entry: RuIn2 (space group Pnnm) | ML-estimated formation energy | -0.09 eV/atom
The room-temperature ML-estimated elastic constant C12 in Fe0.96Mn0.04 is 134 GPa.
Na4PrSb3Te2Se6 datasheet
ML-estimated melting temperature (typ.): 859 kelvin
<!-- N3V ML-estimated bulk modulus: 61 GPa -->
The accepted ML-estimated thermal conductivity of Cs5PbCl7 is 0.0024 W/(cm K).
entry: B2Ba2O6Pt | ML-estimated formation energy | -2.51 eV/atom
Hg2H10Ru3N2O2 (Cmc2_1, #36) displays an ML-estimated mean atomic volume of 10.97 Å³/atom.
In BaAgF2, ML-estimated Debye temperature Θ_D is 230 K.